Within ML-r²SCAN+rVV10 with HSE06 band edges, NiBr2 (0001) (R-3m) contacted by Ho (0001) (P63/mmc) (remark: this method failed a lab check; 4f levels left out) is found to have a hole Schottky barrier of 2.33 eV.